Machine-learning estimates, not calculations

Compound & Space group & System & Method & Remark & Result \\
\hline
bulk 2H-tungsten disulphide & P6$_{3}$/mmc & migration of the Ta interstitial, neutral charge state & ML-r²SCAN & - & migration barrier 1.6 eV \\
silicon & - & migration of the Cd interstitial, 2+ charge state & ML-estimated r²SCAN & - & migration barrier 0.48 eV \\
calcium fluoride & Fm$\bar{3}$m & Ag$_\text{Ca}$-Y$_\text{Ca}$ complex & ML-predicted HSE06 & shallow levels aren't counted & donor level (+1/0) above E$_{v}$ 1.85 eV \\
HfZrO4 & Pc & Y on Zr's site next to interstitial Na, an ordered alloy & estimated HSE06 & shallow levels aren't counted & transition level (0/−2) below E$_{c}$ 0.19 eV \\
α-stannous oxide & P4/nmm & Be$_\text{Sn}$-Si$_\text{O}$ complex & surrogate HSE06 & shallow levels aren't counted & triple donor level (+3/+2) above E$_{v}$ 0.41 eV \\
cadmium telluride & - & O$_\text{Te}$-Sr$_\text{Cd}$ complex & estimated HSE06 & - & E$_{b}$ for Fermi level at the valence band maximum (> 0 is attractive) 0.64 eV \\
3C-SiC & F-43m & Fe on C's site next to S on C's site & ML-estimated HSE06 & - & E$_{b}$ for (Fe$_\text{C}$-S$_\text{C}$)$^{+2}$ from Fe$_\text{C}^{0}$ + S$_\text{C}^{+2}$ (> 0 is attractive) 0.09 eV \\
magnesia & - & Mn$_\text{Mg}$-V$_\text{O}$ complex & ML-HSE06 & - & E$_{b}$ for (Mn$_\text{Mg}$-V$_\text{O}$)$^{+1}$ from Mn$_\text{Mg}^{0}$ + V$_\text{O}^{+1}$ (> 0 is attractive) 0.41 eV \\
rutile stannic oxide & P4$_{2}$/mnm & migration of the N interstitial, 1- charge state & ML-estimated r²SCAN & - & migration barrier 1.52 eV \\
zinc(II) oxide & - & Zn-vacancy-assisted migration of Zn-site Fe, 3- charge state & estimated r²SCAN & - & migration barrier 1 eV \\
indium(III) phosphide & - & O$_\text{P}$-Sb$_\text{In}$ complex & ML-estimated HSE06 & shallow levels aren't counted & donor level (+1/0) above E$_{v}$ 1.08 eV \\
C & Fd-3m & Na on C's site next to interstitial H & ML-estimated HSE06 & shallow levels aren't counted & double acceptor level (−1/−2) above E$_{v}$ 3.18 eV \\